{"formula": "HfNH", "sg": "F-43m, No. 216", "xc": "ML-r²SCAN shifted to the HSE06 gap+SOC", "onset of direct absorption at 10 per μm [eV]": 3.61}